diamond (100)–W interface; ML-r²SCAN; interfacial energy 4.42 J/m2